Task: estimate the ML-r2SCAN+rVV10 with HSE06 band edges result for orthorhombic Cu2GeTe3 (010)/cubic Si (100) (remark: this method failed a lab check).
Answer: electron barrier 0.6 eV

Q: What does ML-r2SCAN+rVV10 with HSE06 band edges give for cubic NbN (100)/rhombohedral CsICl2 (11-20), fit 2 (remark: this method failed a lab check)?
A: The electron barrier is 1.3 eV.

Q: What does ML-r2SCAN+rVV10 with HSE06 band edges give for cubic Au (100)/trigonal CaZn2As2 (10-11) (remark: this method failed a lab check)?
A: The electron barrier is 1.0 eV.

Q: What does ML-r2SCAN+rVV10 with HSE06 band edges give for cubic NiSi2 (110)/cubic TlBr (110) (remark: this method failed a lab check)?
A: The electron barrier is 0.2 eV.

Q: What does ML-r2SCAN+rVV10 with HSE06 band edges give for cubic NbRh3 (100)/rhombohedral IrF3 (01-12) (remark: this method failed a lab check)?
A: The electron barrier is 2.4 eV.

Q: What does ML-r2SCAN+rVV10 with HSE06 band edges give for Pm-3m NbIr3(100) on C2/c LuNbO4(010) (remark: this method failed a lab check)?
A: The electron barrier is 0.9 eV.

Task: estimate the ML-r2SCAN+rVV10 with HSE06 band edges result for Pmmn RuB2(001) on P-4m2 AlInAs2(100) [zincblende (110)] (remark: this method failed a lab check).
Answer: electron barrier 0.7 eV

Q: What does ML-r2SCAN+rVV10 with HSE06 band edges give for monoclinic Nb2Se3 (10-1)/cubic KF (100) (remark: this method failed a lab check)?
A: The electron barrier is 4.6 eV.

Q: What does ML-r2SCAN+rVV10 with HSE06 band edges give for hexagonal WN (10-12)/rhombohedral CuGaO2 (01-12) (remark: this method failed a lab check)?
A: The electron barrier is 0.8 eV.

Q: What does ML-r2SCAN+rVV10 with HSE06 band edges give for orthorhombic Ir2Si (010)/orthorhombic BiNbO4 (010) (remark: this method failed a lab check)?
A: The electron barrier is 1.9 eV.

Q: What does ML-r2SCAN+rVV10 with HSE06 band edges give for cubic Na (100)/monoclinic SrGeO3 (10-1) (remark: this method failed a lab check)?
A: The electron barrier is 0.2 eV.

Task: estimate the ML-r2SCAN+rVV10 with HSE06 band edges result for orthorhombic Y3Ge4 (001)/tetragonal CaGeN2 (110) (remark: this method failed a lab check).
Answer: electron barrier 2.0 eV

Q: What does ML-r2SCAN+rVV10 with HSE06 band edges give for monoclinic Ni3Sn4 (001)/cubic CaO (100) (remark: this method failed a lab check)?
A: The electron barrier is 2.2 eV.

Q: What does ML-r2SCAN+rVV10 with HSE06 band edges give for hexagonal SrPd5 (0001)/tetragonal CaGeN2 (110) (remark: this method failed a lab check)?
A: The electron barrier is 2.6 eV.

Task: estimate the ML-r2SCAN+rVV10 with HSE06 band edges result for P21/c MoO2(010) on F-43m BAs(111)B, fit 2 (remark: this method failed a lab check).
Answer: electron barrier 1.5 eV

Task: estimate the ML-r2SCAN+rVV10 with HSE06 band edges result for cubic Pd (111)/orthorhombic CaSnO3 (001), fit 2 (remark: this method failed a lab check).
Answer: electron barrier 1.2 eV